Machine-learning estimates, not calculations

compound  functional  remark  interfacial work of separation [J/m2]
orthorhombic SrSn(010)/trigonal SrGeTeO6(0001)  estimated r²SCAN+rVV10  this method failed a lab check: work of separation  1.19
R-3m Ba2NF(10-14) on Pnma LaAsTe(001)  estimated r²SCAN+rVV10  -  1.18
cubic NiAl(110)/cubic Nb3Ge(110)  estimated r²SCAN+rVV10  -  3.89
cubic Ar(111)/rhombohedral AlF3(0001)  estimated r²SCAN+rVV10  -  0.2
cubic LuS(100)/half-Heusler YNiSb(110)  estimated r²SCAN+rVV10  this method failed a lab check: work of separation  1.47
tetragonal CuAu(110)/trigonal BaSb2O6(11-20)  estimated r²SCAN+rVV10  this method failed a lab check: work of separation  1.21
face-centered cubic Au(111)/B1 LaBi(100)  estimated r²SCAN+rVV10  -  1.54
cubic BaSnO3(100)/TiO2(100) [P4_2/mnm]  estimated r²SCAN+rVV10  -  1.64